Within ML-r2SCAN+rVV10, V2AgH4N5O9 in P4/mmm, No. 123 is found to have an effective mass of holes of 2.63 m_e. Within ML-r2SCAN+U, NaNiGaF6 in P-31c, No. 163 is found to have an effective mass of holes of 36 m_e.